These calculated values have been blurred a little, so none is exact

Y_Al-v_Al in α-Al2O3 (R-3c) was studied in approximate HSE06 (remark: Y_Al–v_Al(+1) can rearrange into a lower defect; the host may rearrange around Y_Al–v_Al(+1); Y_Al–v_Al can rearrange into a lower defect), where its charge-state transition level (+1/0) referenced to the VBM equals 1.12 eV.